Formula & Space group & Theory & Predicted Eg (direct) [eV] \\
\hline
AlBaAgS3 & Cm & ML-HSEsol & 2.64 \\